Values estimated by a neural network for known or invented materials.

Al$_2$Ge$_2$MgO$_8$ (space group P-3) was studied in ML-r²SCAN, where its F$_{vib}$(1000 K) equals -158 meV atom⁻¹.

Br$_4$NiZn (space group I4$_1$md) was studied in ML-r2SCAN+U, where its largest local moment equals 1.68 μB.